the yttrium manganese ruthenium germanide Y2Mn3RuGe4 in P-4m2, #115 was studied in ML-r2SCAN, where its interband imaginary permittivity ε″ at 2 eV equals 19.

CaY2Ag intermetallic in P4/mmm, #123 was studied in ML-r2SCAN, where its interband imaginary permittivity ε″ at 2 eV equals 11.